Estimated by a model fitted to DFT

Calculations on a nearest-neighbor pair of Nb in place of one Zn atom and a Mg_Zn substitution in zincite (ZnO) with ML-HSE06 yield an equilibrium binding energy at mid-gap of 0 eV. Calculations on the nearest-neighbour pair of an interstitial F atom and Ni at an interstitial site in rutile GeO2 with estimated HSE06 yield a binding energy associated with F_i(-1) + Ni_i(+2) → F_i–Ni_i(+1) of 1.25 eV. With ML-predicted HSE06, we obtain for the C_P-Te_P pair in zinc-blende InP (F-43m) a stabilization energy of the pair in C_P(-1) + Te_P(+1) → C_P–Te_P(0) of 0.39 eV. Calculations on a complex of interstitial Mn and a vacancy left by a missing Ga atom at nearest-neighbour separation in alpha-GaN with estimated HSE06 yield a Fermi-level-dependent binding energy at the valence band's top of 2.54 eV. With ML-estimated HSE06, we obtain for the nearest-neighbour configuration of a single I atom replacing N and Be occupying one B site in zinc-blende BN a binding energy for all-neutral constituents of 6.4 eV. Calculations on the 1NN complex of C substituting for In with a single N interstitial in In0.5Ga0.5As, with In and Ga in alternate (001) planes (the real alloy is mostly random) with estimated HSE06 yield a binding energy with the Fermi level at the valence band's top of 0.88 eV. Calculations on Be on Cd's site next to Mg on Cd's site in sphalerite-type CdTe with estimated HSE06 yield a binding energy (positive if they attract) (between neutral defects) of 0.06 eV. Calculations on Y substituting for Ti next to an extra, interstitial K atom in tetragonal SrTiO3 (I4/mcm) with surrogate HSE06 yield a binding energy (positive if they attract) (Y_Ti(-1) + K_i(+1) → Y_Ti–K_i(0)) of -0.09 eV.